| compound | theory | remark | low-frequency dielectric constant |
|---|---|---|---|
| Ca₀.₄₈Ga₀.₄₃Mg₀.₀₉O₁.₂₂ glass | ML-r2SCAN | a learned potential made the glass | 12.2 |
| amorphous Ge50Sb10Si8Te32 | ML-r2SCAN | a learned potential made the glass | 25.5 |
| amorphous Ta47Ti36La17 oxide | ML-r2SCAN | a learned potential made the glass | 23.3 |
| amorphous Te41Si32Zr27 oxide | ML-r2SCAN | a learned potential made the glass | 12.5 |
| Hf₀.₃₉Ta₀.₂₇Si₀.₂₂Y₀.₁₂O₂.₀₈ glass | ML-r2SCAN | a learned potential made the glass | 14.2 |
| amorphous Si71Co20P9 oxide | ML-r2SCAN | a learned potential made the glass | 4.63 |
| In₀.₉₈Ge₀.₀₂Ox glass | ML-r2SCAN | a learned potential made the glass | 15.9 |
| Te₀.₄₇Ge₀.₂₉Si₀.₂₄ glass | ML-r2SCAN | a learned potential made the glass | 18.4 |
| Si₀.₆₄Ge₀.₂₈B₀.₀₈O₁.₉₆ glass | ML-r2SCAN | a learned potential made the glass | 4.21 |
| amorphous Ge21Mo38Te41 | ML-r2SCAN | a learned potential made the glass | 19.3 |
| Al₀.₇₈Li₀.₂₂Ox glass | ML-r2SCAN | a learned potential made the glass | 8.1 |
| Si₀.₆₈La₀.₃₂O₁.₈₄ glass | ML-r2SCAN | a learned potential made the glass | 9.7 |